formula; space group; system; theory; remark; result
SrNiAs₄O₁₂; #15; -; ML-HSE; -; electronic permittivity 3.1
amorphous Ge₂₀S₇₂Si₈; -; -; ML-r²SCAN+D3; a learned potential made the glass; estimated gap without tail states 2.5 eV
Ca₂CeAl₇BO₁₆; #2; (4 5̄ 0) surface plane, from the bulk band edges; ML-r²SCAN; -; ionization potential 7.1 eV
MnSnO₄; #65; -; ML-HSE06, on the structure from r²SCAN+rVV10; -; electronic permittivity 5.7